{"formula": "largely disordered AgAl on top of a-HfO₂, with 7 interfacial O atoms per nm²", "xc": "ML-r²SCAN", "remark": "a learned potential made the glass", "unrelaxed work of separation [J/m²]": 4.20}
{"formula": "RbBaAgF₆", "sg": "#74", "xc": "ML-r²SCAN", "mean electron mass [m_e]": 5.4}
{"formula": "Zn₃SeS₂", "sg": "#9", "case": "neutral Zn vacancy, Zn-rich", "xc": "ML-r²SCAN", "defect formation energy [eV]": 4.18}
{"formula": "P4/mmm MnPd(001) on Pm-3m PbTiO3(100), fit 2", "xc": "ML-r²SCAN+rVV10", "remark": "this method failed a lab check", "work of separation [J/m²]": 2.17}
{"formula": "BeCdSi₂As₄", "sg": "#1", "case": "at 300 K", "xc": "ML-r²SCAN", "isotopically pure lattice thermal conductivity [W/(m K)]": 15.5}
{"formula": "MgTm₂SnN₄", "sg": "#82", "case": "(110) slab", "xc": "ML-r²SCAN", "surface energy [J/m2]": 1.70}
{"formula": "amorphous aluminum silicon lanthanum oxynitride (Si/(Al+Si+La) = 0.35, La/(Al+Si+La) = 0.07, N/(N+O) = 0.4)", "xc": "ML-r²SCAN", "remark": "a learned potential made the glass", "formation energy [eV/atom]": -2.30}
{"formula": "BaY2Si2O7F2", "sg": "P-1", "case": "Pr on Y's site, in the growth that favours it most", "xc": "ML-r²SCAN with HSE06 band edges", "remark": "further charges may be stable", "formation energy with Fermi level in mid gap [eV]": 0.12}
{"formula": "Ca₄Al₁₂SiO₁₇", "sg": "#12", "case": "(101) slab", "xc": "ML-r²SCAN", "ionization energy [eV]": 3.97}
{"formula": "Np2H2SeS", "sg": "P-3m1", "xc": "ML-r²SCAN", "hole mass [m_e]": 5.0}
{"formula": "tetragonal MgSiAs₂(110) covered by ferroelectric orthorhombic HfO₂(110), fit 2", "xc": "ML-r²SCAN+rVV10", "remark": "this method failed a lab check", "work of separation [J/m²]": 1.56}
{"formula": "CuPdO₂", "sg": "#5", "case": "O interstitial", "xc": "ML-HSE", "remark": "further charges may be stable", "transition level above valence band (+1/0) [eV]": 0.43}
{"formula": "RuAl(110) on top of Sr-terminated cubic perovskite-type SrMoO₃(001)", "xc": "ML-r²SCAN+rVV10", "remark": "this method failed a lab check", "work of separation [J/m²]": 1.35}
{"formula": "monolayer WSSe (S side down) on Pd(111)", "xc": "ML-r²SCAN+rVV10", "unrelaxed work of separation [J/m²]": 1.32}
{"formula": "Fm-3m Ca(110) on Immm K2PtS2(011)", "xc": "ML-r²SCAN+rVV10", "remark": "this method failed a lab check", "work of separation [J/m²]": 0.70}
{"formula": "amorphous silicon boron oxynitride (B/(Si+B) = 0.25, N/(N+O) = 0.39)", "xc": "ML-r²SCAN+rVV10", "remark": "a learned potential made the glass", "formation energy [eV/atom]": -2.04}
{"formula": "Li₄YMgBN₄", "sg": "#11", "xc": "ML-HSE", "estimated band gap [eV]": 3.22}
{"formula": "amorphous Zn₀.₄₅Ga₀.₂₈Al₀.₂₇O₁.₂₇₅", "xc": "ML-r²SCAN+rVV10", "remark": "a learned potential made the glass", "density [g/cm³]": 4.67}
{"formula": "Li₃CuMo₂O₈", "sg": "#146", "xc": "ML-r²SCAN+U", "hole mass [m_e]": 16.6}
{"formula": "junction between β-Ga₂O₃ and β-Al₀.₅In₀.₅GaO₃ on β-In₀.₂₅Ga₁.₇₅O₃(001)", "xc": "an ML model of a dielectric-dependent hybrid with spin–orbit coupling", "remark": "this method failed a lab check", "electron barrier from the first layer into the second [eV]": 0.06}
{"formula": "AgCrTiS₄", "sg": "#8", "case": "vacancy-mediated S self-diffusion, ion charge: -2, path: the easiest", "xc": "ML-HSE06 on a learned potential's paths", "migration barrier [eV]": 0.79}
{"formula": "amorphous tellurium silicon oxynitride (Si/(Te+Si) = 0.4, N/(N+O) = 0.44)", "xc": "ML-r²SCAN with HSE06's shift", "remark": "a learned potential made the glass; this method failed a lab check", "estimated Tauc gap [eV]": 2.70}
{"formula": "ZrMnCu₄", "sg": "#55", "xc": "ML-r²SCAN, quasi-harmonic to first order", "mean linear thermal expansion at 300 K by r2SCAN [10⁻⁶/K]": 13.3}
{"formula": "(Sr,Ta)Ox-inserted amorphous SiO₂/HfO₂ (inserted cations: 75% Sr, 25% Ta)", "xc": "ML-r²SCAN", "remark": "a learned potential made the glass; this method failed a lab check; the HfO2 is largely crystalline", "threshold shift [V]": -0.932}
{"formula": "amorphous silicon boron yttrium oxynitride (B/(Si+B+Y) = 0.36, Y/(Si+B+Y) = 0.2, N/(N+O) = 0.08)", "xc": "ML-r²SCAN", "remark": "a learned potential made the glass", "static dielectric constant": 6.75}
{"formula": "Sr₂ZrSnN₄", "sg": "#44", "xc": "ML-r²SCAN+D3", "shear modulus [GPa]": 49}
{"formula": "a-Ta₀.₇In₀.₃O₂.₂ deposited on InP", "xc": "ML-r²SCAN with hybrid band edges", "remark": "a learned potential made the glass; this method failed a lab check", "electron barrier [eV]": 1.76}
{"formula": "SrCa2Au6", "sg": "P6/mmm", "xc": "ML-r²SCAN", "plasma frequency [eV]": 5.21}
{"formula": "Ru", "sg": "P63/mmc", "case": "(0001) surface", "xc": "ML-RPBE", "adsorption energy of Cl by RPBE [eV]": -1.16}
{"formula": "amorphous La41Zr38Fe21 oxide", "xc": "ML-r²SCAN+rVV10", "remark": "a learned potential made the glass", "Young's modulus [GPa]": 99}
{"formula": "InSiTe₃", "sg": "#162", "case": "Br-on-Te substitution", "xc": "ML-r²SCAN+rVV10 with HSE06 band edges", "remark": "further charges may be stable", "transition level above valence band (+1/0) [eV]": 0.97}
{"formula": "Ca₂Ge₂As₃P", "sg": "#5", "case": "Ca interstitial", "xc": "ML-r²SCAN+rVV10 with HSE06 band edges", "remark": "further charges may be stable", "transition level above valence band (+1/0) [eV]": 1.25}